Neural-network predictions for materials that may not exist (not calculations):

- Cu3Se2 deposited on Ga2AsP(001): ML-r²SCAN with HSE06 band edges (remark: this method failed a lab check) electron barrier 1.29 eV
- WGe2 deposited on Si(110), with H segregated at the interface: ML-r²SCAN with HSE06 band edges (remark: this method failed a lab check) electron barrier 0.50 eV
- RhGa deposited on 6H-SiC(000-1): ML-r²SCAN with HSE06 band edges (remark: this method failed a lab check) electron barrier 1.25 eV
- ZrN deposited on ZnO(0001): ML-r²SCAN with HSE06 band edges (remark: this method failed a lab check) electron barrier -0.33 eV
- ScAu deposited on InAs(110): ML-r²SCAN with HSE06 band edges (remark: this method failed a lab check) electron barrier -0.57 eV
- YTe on diamond(110): ML-r²SCAN with HSE06 band edges (remark: this method failed a lab check) electron barrier 4.07 eV
- ZrVSi deposited on BeTe(110): ML-r²SCAN with HSE06 band edges (remark: this method failed a lab check) electron barrier 1.53 eV
- ZrN deposited on c-BN(001): ML-r²SCAN with HSE06 band edges (remark: this method failed a lab check) electron barrier 3.18 eV